Approximate values from a learned model for known or invented materials

We ran ML-r2SCAN+rVV10 on tetragonal Ba4Co [I4/mmm, no. 139] and found that its energy advantage of parallel spin alignment over the best alternative arrangement is -14 meV per magnetic atom.
We ran ML-DFT (r2SCAN) on cubic SeFe2Mg [Fm-3m, no. 225] and found that its energy advantage of parallel spin alignment over the best alternative arrangement is -13 meV per magnetic atom.
We ran ML-DFT (r2SCAN) on triclinic Cu8Sc7RhO16 [P1, no. 1] and found that its energy advantage of parallel spin alignment over the best alternative arrangement is -1 meV per magnetic atom.
When rhombohedral Ca2Fe4CoNi [R-3m, no. 166] is calculated with ML-DFT (r2SCAN), the energy advantage of parallel spin alignment over the best alternative arrangement is 23 meV per magnetic atom.
We ran ML-r2SCAN+U on MnGeF6 [R-3] and found that its energy advantage of parallel spin alignment over the best alternative arrangement is -2 meV per magnetic atom.
We ran ML-r2SCAN+U on triclinic CoSeIn2O6 [P-1, no. 2] and found that its energy advantage of parallel spin alignment over the best alternative arrangement is -5 meV per magnetic atom.
We ran ML-DFT (r2SCAN) on orthorhombic MnIrAl4 [Pmmm, no. 47] and found that its energy advantage of parallel spin alignment over the best alternative arrangement is -55 meV per magnetic atom.
We ran ML-DFT (r2SCAN) on trigonal Ni5Cu3 [P3m1, no. 156] and found that its energy advantage of parallel spin alignment over the best alternative arrangement is 2 meV per magnetic atom.
When U4Tc7Ga6 [Im-3m] is calculated with ML-DFT (r2SCAN), the energy advantage of parallel spin alignment over the best alternative arrangement is 5 meV per magnetic atom.
We ran ML-r2SCAN+U on monoclinic MnBiGe2Te5N [P21/m, no. 11] and found that its energy advantage of parallel spin alignment over the best alternative arrangement is -9 meV per magnetic atom.
We ran ML-DFT (r2SCAN) on orthorhombic NiPt3Ge2 [Ibam, no. 72] and found that its energy advantage of parallel spin alignment over the best alternative arrangement is -2 meV per magnetic atom.
When V2Co4Ru2Au2O15 [P-1] is calculated with ML-r2SCAN+U, the energy advantage of parallel spin alignment over the best alternative arrangement is -38 meV per magnetic atom.